Si (001) with an YRh₅ overlayer, with interfacial Mo
functional: ML-DFT (r2SCAN)
interface energy: -2.34 J/m²

Ho on β-Ga2O3(010)
functional: ML-DFT (r2SCAN)
interface energy: -6.16 J/m²

ZnTe (001) with an ErZn₁₂ overlayer
functional: ML-DFT (r2SCAN)
interface energy: 0.68 J/m²

3C-SiC (110) with a NbCr₂ overlayer
functional: ML-DFT (r2SCAN)
interface energy: 1.98 J/m²

diamond (110) with a Pt₃In overlayer
functional: ML-DFT (r2SCAN)
interface energy: 4.38 J/m²

HfB2 on Ga2AsSb(110)
functional: ML-DFT (r2SCAN)
interface energy: 1.93 J/m²

GaN (0001) with a Zr₃Ir overlayer
functional: ML-DFT (r2SCAN)
interface energy: -1.22 J/m²

ZnO (0001) with a Gd₃Si₅ overlayer
functional: ML-DFT (r2SCAN)
interface energy: -3.55 J/m²

Ca on 6H-SiC(0001)
functional: ML-DFT (r2SCAN)
interface energy: 1.08 J/m²

BAs (110) with a Ti₂AlN overlayer
functional: ML-DFT (r2SCAN)
interface energy: -0.39 J/m²

InAs (110) with a TiRe overlayer
functional: ML-DFT (r2SCAN)
interface energy: 0.30 J/m²

CdS (0001̄) with a Ni₂In overlayer
functional: ML-DFT (r2SCAN)
interface energy: 0.16 J/m²